# Learned estimates of DFT results for real and hypothetical materials

Formula	Space group	System	Functional	Electron work function [eV]
Si8Sn4Pt7Au7	P-1	(001) surface plane	ML-DFT (r2SCAN)	4.7
Ca3La5N5O3	P4/nmm	(001) surface plane	ML-DFT (r2SCAN)	2.1